According to ML-DFT-r2SCAN, the (331) surface of Mg2FeAl (space group Fm-3m) has an E_surf of 0.93 J m⁻². At the ML-DFT-r2SCAN level, Nb3Zr on amorphous SiO2 (remark: a learned potential made the glass; this method failed a lab check) shows a metal gate effective work function of 3.80 eV. At the ML-r2SCAN+rVV10 level, monolayer BiOCl on Cr(110) shows an unrelaxed work of adhesion of 1.52 J m⁻². According to ML-r2SCAN+rVV10, AlBa2GaTe5 (space group Cmc2_1) has an average lattice thermal conductivity κL at 300 K without isotope scattering (Boltzmann transport equation, r2SCAN) of 0.86 W/(m·K). According to ML-r2SCAN+rVV10 with HSE06 band edges, Ag(111) on ZrO2-terminated cubic perovskite-structured BaZrO3(001) has a Schottky barrier Φn of 1.83 eV. At the ML-HSE06 + spin-orbit coupling level, the GaN/In0.3125Al0.4375Ga0.25N heterojunction (substrate: In0.125Ga0.875N(0001)) (remark: this method failed a lab check) shows a valence band offset (GaN relative to In0.3125Al0.4375Ga0.25N) of 0.01 eV. At the ML-DFT-r2SCAN level, AuBeFe2 (space group I4/mmm) shows a predicted band-gap energy of 0.00 eV. According to ML-DFT-r2SCAN, AgAl6Ba9Ga2Si (space group P-6m2) has a shear modulus of elasticity of 16.7 GPa. According to ML-DFT-r2SCAN, the (312) surface of Ta3N4 (space group I-4m2) has a workfunction of 3.73 eV. At the ML model of the study of adsorption in HSE06+D4 (starting from r2SCAN's structures) level, the (111) surface plane of CuPt3Si4 (space group Pm) shows an adsorption energy ΔE_N calculated with HSE06+D4 of -0.45 eV. According to ML-r2SCAN+rVV10 with HSE06 band edges, NbSe2/1L MoS2 (remark: this method failed a lab check) has a Schottky barrier Φn of 1.42 eV. According to ML-r2SCAN-L, GeIr (space group Pnma) has a predicted band-gap energy of 0.00 eV. At the ML-DFT-HSE06 level, Ba6La3Pt2S15Sn (space group P1) shows a predicted band-gap energy of 1.06 eV. According to ML-DFT-r2SCAN, the (210) surface plane of PPd (space group Fm-3m) has a workfunction of 5.01 eV. According to ML-DFT-r2SCAN, Ir3Si5Y2 (space group Ibam) has a B0 of 174 GPa. At the ML-r2SCAN+rVV10 level, BeCdSe2 (space group I-42d) shows a shear modulus of elasticity of 29.5 GPa. At the ML-DFT-r2SCAN level, KO8PSb2 (space group C2/c) (remark: without LO-TO splitting) shows a highest Γ-point phonon frequency of 1115 cm^-1. According to ML-DFT-r2SCAN, AlC2Ca (space group P1) has an effective mass of a hole (m*h) of 0.80 m₀. According to ML-r2SCAN+rVV10, the (010) surface plane of Al2GeS (space group Pna2_1) has an E_surf of 0.83 J m⁻². According to ML-DFT-r2SCAN, the interface between ScGa and GaSb(100) has an interfacial energy of 0.18 J m⁻². According to ML-DFT-HSE06, Ca3NPt (space group Pnma) has a predicted band-gap energy of 0.00 eV. According to ML-r2SCAN, quasi-harmonic to first order, cadmium hafnate (space group R3c) has an average linear CTE at 300 K (r2SCAN) of 6.0 ppm/°C. According to an ML model of a dielectric-dependent hybrid + spin-orbit coupling, the PbHfO3/LaY0.75Al0.25O3 heterojunction (substrate: BiScO3(001)) (remark: this method failed a lab check) has a valence band offset (PbHfO3 relative to LaAl0.25Y0.75O3) of 0.72 eV. According to ML-r2SCAN+rVV10, monolayer Bi2Te3 on Td-MoTe2 has an unrelaxed work of adhesion of 0.25 J m⁻².